Surrogate-model predictions

Calculations on P6₃/mmc titanium monoselenide (10-10) on Pm-3n Nb₃Au (100) with ML-r²SCAN+rVV10 yield a separation work of 2.33 J/m².

Calculations on Pm-3m FeNi₃ (100) on Fm-3m cesium hexachloroplumbate(IV) (100) with ML-r²SCAN+rVV10 (remark: this method failed a lab check: work of separation) yield a separation work of 0.56 J/m².

With ML-r²SCAN+rVV10, we obtain for P4/nmm calcium hydride bromide (001) on P-3m1 Ho₂O₂Se (01-11) a separation work of 0.3 J/m².

With ML-r²SCAN+rVV10, we obtain for Cmc21 Si2N2O(110) on P2/c Lu2WO6(001) a separation work of 2.09 J/m².

With ML-r²SCAN+rVV10, we obtain for P63/mcm Ti5Si3(10-10) on Fd-3m Gd2Ti2O7(110) (remark: this method failed a lab check: work of separation) a separation work of 2.33 J/m².

With ML-r²SCAN+rVV10, we obtain for Fm-3m K2SiF6(111) on Cmcm BaPdS2(110) a separation work of 0.27 J/m².

Calculations on F-43m SiGe(110) on P63mc ZnO(11-20) with ML-r²SCAN+rVV10 yield a separation work of 1.97 J/m².

With ML-r²SCAN+rVV10, we obtain for Pm-3m ErMg (110) on P4/mbm Hf₃Si₂ (100) a separation work of 2.82 J/m².

With ML-r²SCAN+rVV10, we obtain for Im-3m tantalum (110) on C2/m Pt₃Si (11-1) a separation work of 5.19 J/m².

With ML-r²SCAN+rVV10, we obtain for C2/m CuAl(10-1) on C2/c Al2Ge2O7(100) (remark: this method failed a lab check: work of separation) a separation work of 1.87 J/m².

With ML-r²SCAN+rVV10, we obtain for Pm-3m trinickel silicide (111) on Pnnm ruthenium diphosphide (010) (remark: this method failed a lab check: work of separation) a separation work of 3.25 J/m².

Calculations on Pm-3m TiRe (100) on Pm-3m Ti₃InN (100) with ML-r²SCAN+rVV10 yield a separation work of 5.28 J/m².

Calculations on Pm-3n niobium-tin (100) on R-3m AgScO₂ (01-12) with ML-r²SCAN+rVV10 (remark: this method failed a lab check: work of separation) yield a separation work of 2.25 J/m².

With ML-r²SCAN+rVV10, we obtain for Pm-3m LaCd (110) on P6₃/mcm Zr₅Ge₃ (10-10) a separation work of 2.51 J/m².

Calculations on P4/mmm NbIr (110) on Fm-3m gadolinium antimonide (100) with ML-r²SCAN+rVV10 yield a separation work of 2.84 J/m².

Calculations on P63/mmc CuS(0001) on Pm-3n Nb3Pt(111) with ML-r²SCAN+rVV10 yield a separation work of 4.1 J/m².